A fitted model's guesses for real and hypothetical materials (not calculations).

PuMg2PaGeO10 (space group I-4, tetragonal) was studied in ML-HSE, where its estimated band gap equals 2.85 eV.